Surrogate-model predictions

P21/c La2Si2O7(011) on P63mc GaN(11-20); ML-r2SCAN+rVV10; work of separation per unit area: 1.23 J m-2
hexagonal tungsten carbide (10-11)/cubic potassium oxide (111) junction; ML-r2SCAN+rVV10 (remark: this method failed a lab check: work of separation); work of separation per unit area: 0.65 J m-2
chalcopyrite CuBS2(101)/hexagonal ScAl3C3(0001) junction; ML-r2SCAN+rVV10; work of separation per unit area: 2.5 J m-2
trigonal lanthanum oxide (0001)/orthorhombic red lead (110) junction; ML-r2SCAN+rVV10; work of separation per unit area: 0.58 J m-2
tetragonal TaMoN(001)/cubic hafnium oxide (111) junction; ML-r2SCAN+rVV10 (remark: this method failed a lab check: work of separation); work of separation per unit area: 1.7 J m-2
trigonal BaMg2Bi2(0001)/layered hexagonal MgMoN2(0001) junction; ML-r2SCAN+rVV10; work of separation per unit area: 2.04 J m-2
cubic MgAu(110)/face-centered cubic lead(111) junction; ML-r2SCAN+rVV10; work of separation per unit area: 1.28 J m-2
P42/mnm MoO2(100) on Pbcn CaNb2O6(010); ML-r2SCAN+rVV10 (remark: this method failed a lab check: work of separation); work of separation per unit area: 0.91 J m-2